In place of calculations or measurements, all entries below give a machine-learned model's estimate of what the named method would yield. Some random noise has been added.

What does ML-r2SCAN give for the segregation energy (dopant energy at the best interface site minus that inside the semiconductor) of a substitutional Te atom at the interface between ScGa2 and Si(001) (remark: an idealized interface)? -1.5 eV.
The segregation energy (dopant energy at the best interface site minus that inside the semiconductor) for Cr at an interstitial site at the plane of contact between Hf5Ge3 and SiGe(110) (remark: an idealized interface), according to ML-r2SCAN, is -1.5 eV.
At the ML-r2SCAN level, the segregation energy (negative when the best interface site is more stable than a site inside the semiconductor) for the Mn interstitial at the plane of contact between amorphous Si0.6Ca0.4O1.16N0.29 and SiGe(001) (remark: an idealized interface; a learned potential made the glass) is -0.08 eV.
At the ML-r2SCAN level, the best-site segregation energy for an interface between Rh (fcc) and Si(111) containing Au at an interstitial site (remark: an idealized interface) is -2.6 eV.
Question: For the Au interstitial sitting between the amorphous Al0.6Si0.4O1.7 film and the Si(001) surface (remark: an idealized interface; a learned potential made the glass), what is the segregation energy (dopant energy at the best interface site minus that inside the semiconductor) in ML-r2SCAN? Answer: -1.27 eV.
For reference, the ML-r2SCAN interface segregation energy for the Sc_i defect at the boundary between Si(001) and a film of TiAl2 (remark: an idealized interface) is -2.3 eV.
[ML-r2SCAN] The interfacial dopant segregation energy for Ge on a host lattice site at the Lu5Si3/Si(001) interface (remark: an idealized interface) is 0.11 eV.
For the segregation energy of one Co atom in an interstitial position at the plane of contact between NbB and Si(001) (remark: an idealized interface), ML-r2SCAN yields about -2.5 eV.
With the ML-r2SCAN functional, the best-site segregation energy (interface minus semiconductor interior) for the Cr interstitial at the Si(111) face beneath a layer of Pb (remark: an idealized interface) works out to about -0.5 eV.
The value we adopt for the ML-r2SCAN best-site segregation energy of the Bi/Si(001) interface with the Ni_i defect (remark: an idealized interface) is -0.1 eV.
In the case of interstitial N located at the SiGe(001)/CaGe (CrB type) boundary (remark: an idealized interface), the segregation energy per dopant atom from ML-r2SCAN is -2.02 eV.
Property: segregation energy; system: In on a host lattice site at the interface that Si(110) forms with Pt2Si (remark: an idealized interface); ML-r2SCAN value: -1.4 eV.
